Machine-learning estimates, not calculations

formula; space group; case; method; remark; result
polar orthorhombic HfO₂; Pca2₁, orthorhombic; As_O-Nᵢ pair; ML-predicted HSE06; -; binding energy (positive if they attract) (between neutral defects) 1.4 eV
diamond cubic Si; -; complex formed by a Ni interstitial and a vanadium interstitial; ML-HSE06; shallow levels aren't counted; transition level above valence band (+2/+1) 0.29 eV